Estimates for ideal, clean interfaces

| compound | theory | remark | interfacial work of separation [J/m2] |
|---|---|---|---|
| Pm-3m ScPd3(100) on Fd-3m NdPt2(110) | estimated r2SCAN+rVV10 | - | 3.31 |
| AlInN2(110) [Pmc2_1] [wurtzite (10-10)]/NdSF(001) [P4/nmm] junction | estimated r2SCAN+rVV10 | - | 0.99 |
| WSi2(101) [I4/mmm]/Na2HgO2(001) [I4/mmm] junction | estimated r2SCAN+rVV10 | this method failed a lab check: work of separation | 0.84 |
| Pm-3m YAg(100) on Fm-3m Pt(111) | estimated r2SCAN+rVV10 | - | 5.08 |
| Pm-3m RuAl(110) on R-3m RbYS2(11-20) | estimated r2SCAN+rVV10 | this method failed a lab check: work of separation | 1.19 |
| CoSi(100) [P2_13]/Ag2SiS3(001) [P2_1/c] junction | estimated r2SCAN+rVV10 | this method failed a lab check: work of separation | 1.06 |
| LaGa2(0001) [P6/mmm]/CaAgAs(10-10) [P-62m] junction | estimated r2SCAN+rVV10 | this method failed a lab check: work of separation | 2.34 |
| Ta5Si3(211) [I4/mcm]/BaTe(100) [Fm-3m] junction | estimated r2SCAN+rVV10 | this method failed a lab check: work of separation | 0.91 |
| ZnCN2(110) [I-42d]/Li2Se(110) [Fm-3m] junction | estimated r2SCAN+rVV10 | - | 0.81 |
| P63/mmc Hf(10-10) on Pm-3m Ni3Ge(100) | estimated r2SCAN+rVV10 | - | 5.39 |
| InS(100) [Pnnm]/SrMoO4(001) [I4_1/a] junction | estimated r2SCAN+rVV10 | - | 0.3 |
| NbRh3(100) [Pm-3m]/YSi2(103) [I4_1/amd] junction | estimated r2SCAN+rVV10 | - | 4.97 |
| Zr(0001) [P6_3/mmc]/Ag2SO4(001) [Fddd] junction | estimated r2SCAN+rVV10 | this method failed a lab check: work of separation | 3.41 |
| HoTl(111) [Pm-3m]/HfB2(11-20) [P6/mmm] junction | estimated r2SCAN+rVV10 | - | 3.07 |
| Cu(100) [Fm-3m]/Nb5Ge3(101) [I4/mcm] junction | estimated r2SCAN+rVV10 | - | 3.06 |
| Al(001)/TaSi2(10−11) interface | estimated r2SCAN+rVV10 | this method has passed no lab check, and failed one on pairs that react | 2.63 |
| Pm-3m SmRh(110) on P3221 SiO2(10-11) | estimated r2SCAN+rVV10 | this method failed a lab check: work of separation | 2.98 |
| Li(110)/TiSi(210) interface | estimated r2SCAN+rVV10 | this method has passed no lab check, and failed one on pairs that react | 1.82 |
| Pt2Te3(0001) [R-3m]/K2PtCl6(111) [Fm-3m] junction | estimated r2SCAN+rVV10 | this method failed a lab check: work of separation | 0.3 |
| Ba(110)/InTaO4(010) interface | estimated r2SCAN+rVV10 | this method failed a lab check: a work of adhesion's change between two substrates | 2.25 |
| I4/m Ti5Te4(110) on Imma BaAg2(011) | estimated r2SCAN+rVV10 | - | 0.74 |
| GdSb(100) [Fm-3m]/Cu2HgGeS4(001) [I-42m] junction | estimated r2SCAN+rVV10 | this method failed a lab check: work of separation | 1.02 |
| Pd4S(100) [P-42_1c]/LuRh2(110) [Fd-3m] junction | estimated r2SCAN+rVV10 | - | 3.7 |
| Fm-3m VN(100) on P63/mmc ScTe(10-11) | estimated r2SCAN+rVV10 | - | 1.4 |